orthorhombic RbNi2F5 [Imma]; ML-r²SCAN; electron band mass 7.0 mₑ